These calculated values have been blurred a little, so none is exact

Q: What does approximate DFT-HSE06 give for C on Al's site next to Ge on Al's site in alpha-Al2O3 (R-3c) (remark: C_Al–Ge_Al(-4) can rearrange into a lower defect; C_Al–Ge_Al(-4) has rearranged away from the named sites; the host may rearrange around C_Al–Ge_Al(-4); C_Al–Ge_Al(-4) may not be converged; C_Al–Ge_Al(-6) has rearranged away from the named sites; some electrons of C_Al–Ge_Al(-6) may be the host's own; C_Al–Ge_Al(-6) may not be converged)?
A: The trap level E_t − E_v (-4/-6) is 7.61 eV.

Q: What does approximate DFT-r2SCAN give for bromine diffusing interstitially in zinc-blende BAs (1+ charge state)?
A: The ΔE_m for 3D migration is 1 eV.

Task: estimate the approximate DFT-r2SCAN result for Mo migration by the interstitial mechanism in In2O3 (Ia-3) (bixbyite, charge +3, unpaired electrons: 3) (remark: At the lowest form or the saddle a carrier is only weakly bound, and spreads over much of the supercell).
Answer: ΔE_m for 3D migration 2.18 eV

Q: What does approximate DFT-HSE06 give for Al_Zn–V_S in sphalerite (ZnS)?
A: The association energy (Al_Zn[+1] + V_S[0] ⇌ (Al_Zn–V_S)[+1], > 0 is attractive) is -0.35 eV.

Q: What does approximate DFT-HSE06 give for Mg_Hf–Mg_Hf in HfO2 (No. 29) (remark: Mg_Hf–Mg_Hf(-4) may not be converged)?
A: The trap level E_t − E_v (-2/-4) is 1.54 eV.

Task: estimate the approximate DFT-HSE06 result for C on Si's site next to interstitial Na in alpha-quartz SiO2 (P3221) (remark: C_Si–Na_i can rearrange into a lower defect).
Answer: trap level E_t − E_v (+2/+1) 0.3 eV

Q: What does approximate DFT-HSE06 give for Ti_Zr–O_i in m-ZrO2?
A: The association energy (Ti_Zr[0] + O_i[0] ⇌ (Ti_Zr–O_i)[0], > 0 is attractive) is 0.13 eV.

Q: What does approximate DFT-HSE06 give for C_N–V_N in beta-Si3N4?
A: The association energy (C_N[-1] + V_N[0] ⇌ (C_N–V_N)[-1], > 0 is attractive) is 0.82 eV.